Surrogate-model predictions

alpha-quartz SiO2 (P3221), vacancy of Si next to interstitial C by ML-predicted HSE → pair binding energy (energy cost of separating the pair) for Fermi energy at the conduction band edge -1.68 eV